Task: estimate the ML-r²SCAN result for amorphous SiO2/HfO2 with an oxide layer of 50% La and 50% U (remark: a learned potential made the glass; this method failed a lab check; the HfO2 is largely crystalline).
Answer: V_t shift -0.327 V

Task: estimate the ML-r²SCAN result for amorphous SiO2/HfO2 with an oxide layer of 50% Li and 50% Mg (remark: a learned potential made the glass; this method failed a lab check; the HfO2 is largely crystalline).
Answer: V_t shift -0.658 V

Q: What does ML-r²SCAN give for an amorphous SiO₂/HfO₂ gate stack with 75% Th–25% Ti oxide dipole layer (remark: a learned potential made the glass; this method failed a lab check; the HfO2 is largely crystalline)?
A: The V_t shift is -0.299 V.

Q: What does ML-r²SCAN give for amorphous SiO2/HfO2 with an oxide layer of 50% Lu and 50% Sn (remark: a learned potential made the glass; this method failed a lab check; the HfO2 is largely crystalline)?
A: The V_t shift is -0.131 V.

Q: What does ML-r²SCAN give for an amorphous SiO₂/HfO₂ gate stack with 75% In–25% Al oxide dipole layer (remark: a learned potential made the glass; this method failed a lab check; the HfO2 is largely crystalline)?
A: The V_t shift is -0.096 V.

Task: estimate the ML-r²SCAN result for an amorphous SiO₂/HfO₂ gate stack with 75% Ta–25% Pb oxide dipole layer (remark: a learned potential made the glass; this method failed a lab check; the HfO2 is largely crystalline).
Answer: V_t shift -0.377 V

Q: What does ML-r²SCAN give for an amorphous SiO₂/HfO₂ gate stack with 50% Pr–50% W oxide dipole layer (remark: a learned potential made the glass; this method failed a lab check; the HfO2 is largely crystalline)?
A: The V_t shift is -0.383 V.

Q: What does ML-r²SCAN give for an amorphous SiO₂/HfO₂ gate stack with 75% Ra–25% Al oxide dipole layer (remark: a learned potential made the glass; this method failed a lab check; the HfO2 is largely crystalline)?
A: The V_t shift is -0.882 V.

Q: What does ML-r²SCAN give for amorphous SiO2/HfO2 with an oxide layer of 50% Ge and 50% Zr (remark: a learned potential made the glass; this method failed a lab check; the HfO2 is largely crystalline)?
A: The V_t shift is -0.083 V.

Q: What does ML-r²SCAN give for an amorphous SiO₂/HfO₂ gate stack with 75% Al–25% Te oxide dipole layer (remark: a learned potential made the glass; this method failed a lab check; the HfO2 is largely crystalline)?
A: The V_t shift is -0.069 V.

Task: estimate the ML-r²SCAN result for an amorphous SiO₂/HfO₂ gate stack with 75% Tb–25% Be oxide dipole layer (remark: a learned potential made the glass; this method failed a lab check; the HfO2 is largely crystalline).
Answer: V_t shift -0.330 V

Q: What does ML-r²SCAN give for amorphous SiO2/HfO2 with an oxide layer of 75% Mg and 25% Al (remark: a learned potential made the glass; this method failed a lab check; the HfO2 is largely crystalline)?
A: The V_t shift is -0.254 V.

Task: estimate the ML-r²SCAN result for an amorphous SiO₂/HfO₂ stack with a layer of radium oxide at a cation areal density of 10.9×10¹⁴ cm⁻² (remark: a learned potential made the glass; this method failed a lab check; the HfO2 is largely crystalline).
Answer: V_t shift -1.120 V

Task: estimate the ML-r²SCAN result for an amorphous SiO₂/HfO₂ gate stack with 75% Ac–25% Eu oxide dipole layer (remark: a learned potential made the glass; this method failed a lab check; the HfO2 is largely crystalline).
Answer: V_t shift -0.587 V

Q: What does ML-r²SCAN give for an amorphous SiO₂/HfO₂ gate stack with 75% Ba–25% Be oxide dipole layer (remark: a learned potential made the glass; this method failed a lab check; the HfO2 is largely crystalline)?
A: The V_t shift is -1.161 V.

Q: What does ML-r²SCAN give for an amorphous SiO₂/HfO₂ gate stack with 75% Ge–25% Ga oxide dipole layer (remark: a learned potential made the glass; this method failed a lab check; the HfO2 is largely crystalline)?
A: The V_t shift is -0.006 V.